The following values are all machine-learning estimates of the named functional's results, rather than calculations or measurements. Some random noise has been added.

Going by estimated HSE06, the defect-pair binding energy for C at an interstitial site and one W atom in place of a host Si atom on neighbouring sites in silicon (remark: all defects neutral) should be 3.2 eV.
System: Be(0001) bonded to rutile-type MgF2(101) with B at 0.42 monolayer coverage in between (remark: not checked against measurements); functional: estimated r2SCAN; relaxed separation energy per unit area: 0.1 J/m2.
Method: estimated HSE06; property: pair stabilization energy (energy saved by combining two neutral defects into a neutral complex); structure: a pair of adjacent defects in SiGe, ordered as zinc blende (the real alloy is random) comprising B at an interstitial site and the Hf-on-Ge substitution; value: 3.7 eV.
In estimated HSE06, the pairwise binding energy associated with SiGe, ordered as zinc blende (the real alloy is random) containing the Ru interstitial and substitutional Co on the Ge site as nearest neighbours (remark: all defects neutral) is 1.8 eV.
Q: What is the estimated r2SCAN relaxed work of separation (impurity left on the energetically preferred surface) for an overlayer of Mo(110) on LaScO3(010) (orthorhombic perovskite structure) with N at an areal density of 12.2 nm^-2 at the buried interface (remark: not checked against measurements)? A: about 0.7 J/m².
